Estimates, from a fitted model

compound | ML-estimated forbidden gap [electron volts]
NiO3Ta 2.71
ZnS0.9O0.1 3.21
Si0.81Sn0.19O2 6.08
BiTe0.94Se0.06Br 0.58
DyOSb0.98Ta0.02Se2 0.83
TlCr4.75In0.25S8 1.05
Sr2YVO6 2.81
CsAg2TeO6 1.65
Cd2GeTe4 0.96
AgGaGeSe3.5Te0.5 1.71
Tl1.8Cs0.2SnAs2S6 1.76
Ca2.99Fe0.01O4 3.15
Y4MgSb2Se10 1.14
FFeSe 1.53
In0.8Ga0.3As0.2P0.7 1.33
Ag2Ga4S7 2.91